A fitted model's guesses for real and hypothetical materials

The (011) surface plane of Zr₃GaC (space group Cmcm, orthorhombic) was studied in ML-r2SCAN, where its E_vac − E_F equals 3.54 eV.
Within ML-r2SCAN, quasi-harmonic to first order, PtGeO₄ (space group P2/m, monoclinic) is found to have a r2SCAN-calculated average linear thermal expansivity at T = 300 K of 5.1 10⁻⁶/K.
Within ML-r2SCAN, the (210) surface plane of BaSrCrRuO₆ (space group F4̄3m, cubic) (from the bulk band edges) is found to have an ionisation energy of 4.30 eV.
Ti on Ta's site in Ba2ErTaO6 (space group C2/m) was studied in an ML model of the study of a defect (r2SCAN, against HSE06's band edges) (remark: further charges may be stable), where its energy of formation of the defect with the Fermi energy at the gap centre, in the growth limit that favours it equals -0.34 eV.
Within ML-r2SCAN on a learned potential's paths, Sr vacancy hopping in Sr₂Mn₂OSe₂F₂ (space group I4/mmm, tetragonal) (ion charge: 2, path: the easiest) is found to have a migration energy ΔE_m of 1.46 eV.
Within ML-r2SCAN+rVV10, 1L GeS/Sn(101) is found to have an unrelaxed work of separation W_sep of 0.46 J m-2.
Within ML-r2SCAN+rVV10 with HSE06 band edges, 1L Bi₂Te₃/Sn(101) (remark: this method failed a lab check) is found to have an E_c − E_F at the interface of -0.65 eV.
The (112̄6) surface plane of InTa₆Cl₁₈ (space group R3̄, rhombohedral) was studied in ML-r2SCAN+rVV10, where its E_vac − E_F equals 5.06 eV.